Approximate values from a learned model for known or invented materials:

| Crystal | Symmetry | System | Functional | κ_L along c [W/m-K] |
|---|---|---|---|---|
| triclinic Ag₂AsPS₄ | No. 1 | absolute temperature 300 K | ML-r2SCAN | 0.83 |
| Tl2MnSnTe4 | I-42m | at 300 K | ML-r²SCAN+rVV10 | 0.51 |
| monoclinic Na₂Ge₆O₁₃ | No. 12 | absolute temperature 300 K | ML-r2SCAN | 2.23 |
| orthorhombic Y₂KGaSe₅ | No. 36 | absolute temperature 300 K | ML-r²SCAN+rVV10 | 0.95 |
| monoclinic CsLaP₄O₁₂ | No. 14 | absolute temperature 300 K | ML-r2SCAN | 1.16 |
| monoclinic Tl₂Mg₃Cl₈ | No. 12 | absolute temperature 300 K | ML-r²SCAN+rVV10 | 0.91 |
| In4Sn2Sb2Te3S8 | R-3m | at 300 K | ML-r²SCAN+rVV10 | 0.50 |
| tetragonal AlGeMoO₆ | No. 102 | absolute temperature 300 K | ML-r²SCAN+U | 22.5 |
| YF3 | P63/m | at 300 K | ML-r2SCAN | 9.9 |
| C2H6N4O4PLi | Fdd2 | at 300 K | ML-r²SCAN+rVV10 | 1.34 |
| orthorhombic CdSnAsP | No. 24 | absolute temperature 300 K | ML-r2SCAN | 10.7 |
| orthorhombic Ba₅TeS₄ | No. 71 | absolute temperature 300 K | ML-r²SCAN+rVV10 | 3.24 |
| monoclinic MnGa₃O₆ | No. 12 | absolute temperature 300 K | ML-r²SCAN+U | 12.3 |
| triclinic Sr₄Zr₃SnO₁₂ | No. 2 | absolute temperature 300 K | ML-r2SCAN | 3.6 |
| tetragonal Ag₃CuS₄Te₈ | No. 81 | absolute temperature 300 K | ML-r²SCAN+rVV10 | 0.50 |
| BaSeO4 | P21/c | at 300 K | ML-r2SCAN | 1.15 |
| monoclinic AgInGa₄Te₈ | No. 5 | absolute temperature 300 K | ML-r²SCAN+rVV10 | 2.35 |
| tetragonal SrGaI₄ | No. 82 | absolute temperature 300 K | ML-r²SCAN+rVV10 | 0.310 |
| InBS3 | Cmc21 | at 300 K | ML-r²SCAN+rVV10 | 6.7 |
| monoclinic Gd₂Cr₃O₁₂ | No. 15 | absolute temperature 300 K | ML-r2SCAN | 1.11 |
| CrCuGeAs6Se13 | Imma | at 300 K | ML-r2SCAN | 0.74 |
| rhombohedral YAgO₂ | No. 166 | absolute temperature 300 K | ML-r2SCAN | 18.0 |
| orthorhombic Cs₃SmSb₂ | No. 49 | absolute temperature 300 K | ML-r²SCAN+rVV10 | 0.40 |
| Y3Si2B3W3O22 | P21/m | at 300 K | ML-r2SCAN | 3.04 |